Machine-learning estimates for real and hypothetical materials (not simulated directly):

crystal; symmetry; system; method; remark; result
Ni6CoZr; P4/mmm, no. 123; -; ML-r²SCAN; -; interband part of Im ε(ω) at a photon energy of 1 eV 48.8
SnCaTeO6; Pm, no. 6; -; ML-r²SCAN; -; zero-point energy 71.9 meV/atom
PdAuYSi2; I-4m2, no. 119; -; ML-r²SCAN; -; root-mean-square Fermi velocity 8.2 ×10⁵ m/s
Cu3PdSr2Sb4; P-4m2, no. 115; -; ML-r²SCAN; -; volume-normalised absorption cross-section of a small spherical particle in water over 700–1350 nm 9.2 μm²/μm³
NaK3Se2; R-3; -; ML-r2SCAN+rVV10; -; electron DOS effective mass 0.31 m0
Co42Nb2Ti15B13; Cmcm, no. 63; -; ML-r²SCAN; -; maximum spin moment within an atomic sphere 1.29 μB
AgNb4S8; P63/mmc; -; ML-r²SCAN; -; interband part of Im ε(ω) at a photon energy of 5 eV 11.1
OsMgF6; R-3m, no. 166; -; ML-r²SCAN; -; ΔE to next VB (same spin) 0.527 eV
Nb3CSe; Cmcm, no. 63; -; ML-r²SCAN; -; volume-normalised absorption cross-section of a small spherical particle in water over 400–700 nm 14.7 μm²/μm³
ZnHgMg2S4; I-42m, no. 121; S monovacancy (V_{S}), at the chemical potential limit most favorable to the defect; ML-r2SCAN with HSE06 band edges; further charges may be stable; defect formation energy of the +1 charge state for E_F at the valence band edge 1.31 eV
AsP; P213, no. 198; -; ML-r2SCAN + spin-orbit coupling; -; spin splitting Δ_CB 16.2 meV
Bi4Ag3Gd3; I-43d, no. 220; -; ML-r2SCAN+rVV10 shifted to the HSE06 gap; -; energy at which direct absorption first reaches 10 per micrometre 1.13 eV